Estimates for ideal, clean interfaces

{"formula": "C40 TaGe₂(101̄1)/cubic MgS(100)", "xc": "ML-estimated r²SCAN+rVV10", "remark": "this method failed a lab check: work of separation", "work of separation [J/m²]": 0.6}
{"formula": "tetragonal AgAlSe₂(101)/tetragonal La₂O₂Te(103)", "xc": "ML-estimated r²SCAN+rVV10", "work of separation [J/m²]": 0.7}
{"formula": "Pnma Ni3B(011) on Cmcm ZrSi2(010)", "xc": "ML-estimated r²SCAN+rVV10", "work of separation [J/m²]": 4.5}
{"formula": "hexagonal YB₂(101̄0)/rhombohedral LiPb(112̄0)", "xc": "ML-estimated r²SCAN+rVV10", "work of separation [J/m²]": 2.2}
{"formula": "AgMg(110) on Sr-ended SrHfO3(010) (orthorhombic perovskite structure)", "xc": "ML-estimated r²SCAN+rVV10", "remark": "this method failed a lab check: a work of adhesion's change between two substrates", "work of separation [J/m²]": 0.9}
{"formula": "RhSi(110) (FeSi structure) with a Nb(110) overlayer", "xc": "ML-estimated r²SCAN+rVV10", "remark": "this method has passed no lab check, and failed one on pairs that react", "work of separation [J/m²]": 4}
{"formula": "I4/mmm NbPd3(001) on Fm-3m ThP(100)", "xc": "ML-estimated r²SCAN+rVV10", "work of separation [J/m²]": 2.7}
{"formula": "P63/mmc Ti3SiC2(0001) on P42/mnm RuO2(110)", "xc": "ML-estimated r²SCAN+rVV10", "work of separation [J/m²]": 5.4}
{"formula": "trigonal ZrTe₂(0001)/cubic Cu₃Au(111)", "xc": "ML-estimated r²SCAN+rVV10", "work of separation [J/m²]": 1}
{"formula": "Pm-3m YbHg(111) on Pm-3m HoHg(100)", "xc": "ML-estimated r²SCAN+rVV10", "work of separation [J/m²]": 2.4}
{"formula": "Pbam Ru5Si3(100) on P63/mmc Ru(0001)", "xc": "ML-estimated r²SCAN+rVV10", "work of separation [J/m²]": 4.9}
{"formula": "tetragonal NbAs(001)/delafossite PtCoO₂(011̄2)", "xc": "ML-estimated r²SCAN+rVV10", "work of separation [J/m²]": 4}
{"formula": "Nb₂C(011̄2) (anti-CdI2 structure) with a Ce(111) overlayer", "xc": "ML-estimated r²SCAN+rVV10", "remark": "this method has passed no lab check, and failed one on pairs that react", "work of separation [J/m²]": 2.9}
{"formula": "monoclinic MgV₂O₆(101̄)/β-NaN₃(112̄0)", "xc": "ML-estimated r²SCAN+rVV10", "work of separation [J/m²]": 0.5}
{"formula": "Pnma NiGe(001) on I4/mmm TiAl3(101)", "xc": "ML-estimated r²SCAN+rVV10", "work of separation [J/m²]": 3.3}
{"formula": "tetragonal LuPO₄(110)/cubic CuBr(110)", "xc": "ML-estimated r²SCAN+rVV10", "work of separation [J/m²]": 0.2}